According to ML-r2SCAN+rVV10, Co12As5 in R32 has a shear modulus of 67 GPa.

At the ML-r2SCAN level, monoclinic SrMnZnP₂ in P2/m, no. 10 shows a shear modulus of 41 GPa.

According to ML-r2SCAN+rVV10, rhombohedral AuSiP in R3m, no. 160 has a shear modulus of 42 GPa.

According to ML-r2SCAN, tetragonal Ti₄Hg₃In in P4/mmm, no. 123 has a shear modulus of 54 GPa.

According to ML-r2SCAN+U+rVV10, Mn4Cu4TeO10 in Pbca has a shear modulus of 46 GPa.

According to ML-r2SCAN, tetragonal Li₂Ni(PO₄)(OH) in I4̄, no. 82 has a shear modulus of 34 GPa.

At the ML-r2SCAN level, tetragonal CaY₅TiAg₂ in P4/mmm, no. 123 shows a shear modulus of 24 GPa.

According to ML-PBEsol, orthorhombic LaThB₄C₂ in Pbam, no. 55 has a shear modulus of 124 GPa.

According to ML-r2SCAN, rhombohedral Nb₃TaC₂As₂ in R3̄m, no. 166 has a shear modulus of 133 GPa.

At the ML-r2SCAN level, tetragonal TiAl₂Cu₆Ni₃ in P4̄2m, no. 111 shows a shear modulus of 61 GPa.

According to ML-r2SCAN, orthorhombic MgMnO₄ in Cmcm, no. 63 has a shear modulus of 45 GPa.

According to ML-r2SCAN, ScInBi2O6 in Pna21 has a shear modulus of 47 GPa.

At the ML-r2SCAN level, Cs2KMg2F7 in I4/mmm shows a shear modulus of 25 GPa.

At the ML-r2SCAN level, tetragonal Cr₅Mo₄Pt in P4/mmm, no. 123 shows a shear modulus of 92 GPa.

At the ML-r2SCAN level, Li6ZnO4 in P42/nmc shows a shear modulus of 65 GPa.

According to ML-PBEsol, hexagonal Sc₃Ni₂Zn₃ in P6̄2m, no. 189 has a shear modulus of 35 GPa.